Mg$_6$ZnGa$_{17}$Ni$_3$Ag$_9$ in Pm / ML-r2SCAN / product of resistivity and mean free path 14.0 ×10⁻¹⁶ Ω m²
Mn$_2$Te$_3$ in Cc / ML-r2SCAN / product of resistivity and mean free path 38.8 ×10⁻¹⁶ Ω m²
Sc$_6$PtAl$_5$ in Cmmm / ML-r2SCAN / product of resistivity and mean free path 26.4 ×10⁻¹⁶ Ω m²
Mg$_8$Ga$_3$ in C2/m / ML-r2SCAN / product of resistivity and mean free path 13.6 ×10⁻¹⁶ Ω m²
CuAu$_6$Bi in P4/mmm / ML-r2SCAN / product of resistivity and mean free path 13.6 ×10⁻¹⁶ Ω m²
Mg$_3$Cu$_2$Si$_3$ in Cmcm / ML-r2SCAN / product of resistivity and mean free path 16.9 ×10⁻¹⁶ Ω m²
Sr$_2$TiZnC in P4/mmm / ML-r2SCAN+rVV10 / product of resistivity and mean free path 29.7 ×10⁻¹⁶ Ω m²
Ti4Ta4Nb3 in C2/m / ML-r2SCAN / product of resistivity and mean free path 10.3 ×10⁻¹⁶ Ω m²
Mg2Zn3Ag15Sn3P3Pt5 in P4/mmm / ML-r2SCAN / product of resistivity and mean free path 17.1 ×10⁻¹⁶ Ω m²
Cr4RhPd in P4/mmm / ML-r2SCAN / product of resistivity and mean free path 12.6 ×10⁻¹⁶ Ω m²
Cu$_2$Zn$_7$Sn$_2$ in C2/m / ML-r2SCAN / product of resistivity and mean free path 11.9 ×10⁻¹⁶ Ω m²
Sc$_2$PtSn$_6$ in Cmmm / ML-r2SCAN / product of resistivity and mean free path 19.3 ×10⁻¹⁶ Ω m²
Pd6GaSn in P4/mmm / ML-r2SCAN / product of resistivity and mean free path 12.8 ×10⁻¹⁶ Ω m²
YHfMg$_3$In$_6$Pb in Pc / ML-r2SCAN / product of resistivity and mean free path 19.9 ×10⁻¹⁶ Ω m²
Co2NdGe2 in I4/mmm / ML-r2SCAN / product of resistivity and mean free path 17.0 ×10⁻¹⁶ Ω m²
MnSi$_2$Ge$_2$As$_4$S$_4$ in C2/m / ML-r2SCAN / product of resistivity and mean free path 122 ×10⁻¹⁶ Ω m²
Ca$_2$Pt$_4$CuAs$_3$ in P$\bar{4}$m2 / ML-r2SCAN / product of resistivity and mean free path 15.8 ×10⁻¹⁶ Ω m²
BaMg$_{16}$AgRu$_6$ in P$\bar{4}$2m / ML-r2SCAN / product of resistivity and mean free path 27.3 ×10⁻¹⁶ Ω m²
CaSc$_2$Au$_4$In in R$\bar{3}$m / ML-r2SCAN / product of resistivity and mean free path 21.1 ×10⁻¹⁶ Ω m²
ZrPdAu5 in P4/mmm / ML-r2SCAN / product of resistivity and mean free path 14.4 ×10⁻¹⁶ Ω m²
Al$_4$SbN$_2$ in Cmcm / ML-r2SCAN / product of resistivity and mean free path 25.4 ×10⁻¹⁶ Ω m²
ordered Ba$_{0.5}$Ca$_{0.5}$CrSbRh$_6$ in I4mm / ML-r2SCAN / product of resistivity and mean free path 16.2 ×10⁻¹⁶ Ω m²
Li6LaBi2 in C2/m / ML-r2SCAN / product of resistivity and mean free path 43.9 ×10⁻¹⁶ Ω m²
SrFe$_2$Ga$_9$ in P6/mmm / ML-r2SCAN / product of resistivity and mean free path 42.2 ×10⁻¹⁶ Ω m²
Y4MgGa3Ag4 in P3m1 / ML-r2SCAN / product of resistivity and mean free path 24.5 ×10⁻¹⁶ Ω m²
Ca2MnGaO6 in P21/c / ML-r2SCAN+U / product of resistivity and mean free path 36.6 ×10⁻¹⁶ Ω m²
Sr$_2$CoCu in R3m / ML-r2SCAN+rVV10 / product of resistivity and mean free path 32.0 ×10⁻¹⁶ Ω m²
Ni$_3$Pd in Cmcm / ML-r2SCAN / product of resistivity and mean free path 7.1 ×10⁻¹⁶ Ω m²
Tl$_2$Sn$_3$S$_6$ in C2/m / ML-r2SCAN+rVV10 / product of resistivity and mean free path 32.9 ×10⁻¹⁶ Ω m²
Ti$_2$RhAg in P2/m / ML-r2SCAN / product of resistivity and mean free path 12.8 ×10⁻¹⁶ Ω m²
Ta$_4$Mn$_2$Si$_5$ in Ibam / ML-r2SCAN / product of resistivity and mean free path 30.9 ×10⁻¹⁶ Ω m²
Mo$_6$N$_5$O in C2/m / ML-r2SCAN / product of resistivity and mean free path 16.0 ×10⁻¹⁶ Ω m²